These calculated values have been blurred a little, so none is exact.

Entry for a defect pair of a vacancy on the Si sublattice and C on the Si site (V_{Si}–C_{Si}) in 4H-SiC (remark: C_Si–v_Si can rearrange into a lower defect; v_Si can rearrange into a lower defect): approximate HSE06 association energy for neutral pair from neutral constituents (energy released on pairing) = 0.57 eV.
Note that the approximate r²SCAN interface segregation energy with respect to a bulk-like site in GaAs for a substitutional Fe impurity (Ga or In site) at the In₀.₅Ga₀.₅P/GaAs(001) interface (at a coverage of 1.56 × 10¹⁴ atoms cm⁻²) is -0.13 eV.
At the approximate r²SCAN level, the ΔE relative to the closest pair (lowest found, q = 0, d = 5.23 Å) for a defect pair of substitutional N on the O site and substitutional Ge on the Y site (N_{O}–Ge_{Y}) in cubic Y₂O₃ is about 0.82 eV.
With exchange and correlation described by approximate r²SCAN, the ΔE relative to the closest pair (lowest found, q = 0, d = 4.33 Å) for a defect pair of substitutional Mg on the Al site and substitutional Cl on the O site (Mg_{Al}–Cl_{O}) in alpha-Al₂O₃ (No. 167) is 0.6 eV.
Approximate r²SCAN | a defect pair of substitutional La on the Hf site and substitutional Al on the Zr site (La_{Hf}–Al_{Zr}) in ordered Hf₀.₅Zr₀.₅O₂ (No. 7, chemically ordered alloy) | metastable ε(2-/-) − Ev | about 0.58 eV
For Sb for Si in plane 2 (site 1, with 4 Si as neighbours) at a contact of amorphous Ti0.50Si0.50 on Si, sample 1, the approximate HSE06+SOC n-SBH change is -0.09 eV.
Approximate r²SCAN (VASP, relaxed, spin orbit: False) predicts the segregation energy relative to the bulk for Sb for Si in plane 3 (site 1, with 2 Ge and 2 Si as neighbours) at a contact of amorphous Ti0.50(Si,Ge)0.50 on Si0.5Ge0.5, sample 1 to be about -0.45 eV.
Our approximate r²SCAN estimate of the ΔEm for 3D migration for Ti-vacancy-assisted migration of Ti-site Co in TiN (remark: The lowest form has the vacancy as far from the guest as the definition allows, so they may repel, and be kept together only by the definition) is about 2.9 eV.
Applied to Al-vacancy-assisted migration of Al-site Ag in Al, approximate r²SCAN gives the energy of the highest-lying transition state in which the impurity atom moves as about 1.0 eV.
At the approximate HSE06 level, the Ec − ε(3+/5+) for a defect pair of substitutional Y on the Hf site and substitutional C on the O site (Y_{Hf}–C_{O}) in ordered Hf₀.₅Zr₀.₅O₂ (No. 7, chemically ordered alloy) (remark: the host may rearrange around C_O–Y_Hf(+5); C_O–Y_Hf(+5) may not be converged; the host may rearrange around C_O–Y_Hf(+3)) is 3.12 eV.
Result for Al0.9375Ga0.0625As0.5625P0.4375/Ge on Ge(110), approximate HSE06+SOC level, VBM of Al₀.₉₃₇₅Ga₀.₀₆₂₅As₀.₅₆₂₅P₀.₄₃₇₅ relative to Ge: about -1.2 eV.
For a defect pair of a H interstitial and substitutional B on the Si site (Hᵢ–B_{Si}) in Si₂N₂O (No. 36), we find the approximate HSE06 ε(0/+) − Ev to be about 0.36 eV.
According to approximate HSE06, the interface segregation energy with respect to a bulk-like site in In₀.₅Al₀.₅As for B in place of Al, Ga or In at the interface of In0.5Al0.5As on In0.5Ga0.5As(001) (1.44×10¹⁴ per cm²) equals about 0.00 eV.
Based on approximate r²SCAN+rVV10 with HSE06 band edges, the CBM of BiOCl relative to BiITe for monolayer BiOCl stacked on monolayer BiITe is estimated at 0.10 eV.
For reference, the approximate HSE06+SOC CBM of Hg₀.₄₃₇₅Cd₀.₅₆₂₅S₀.₆₂₅Se₀.₃₇₅ relative to Zn₀.₇₅Cd₀.₂₅Te for the interface of ZnCdTe (Zn content 75%) with Hg₀.₄₃₇₅Cd₀.₅₆₂₅S₀.₆₂₅Se₀.₃₇₅, pseudomorphic on Hg₀.₆₈₇₅Cd₀.₃₁₂₅Se(001) is -1.2 eV.
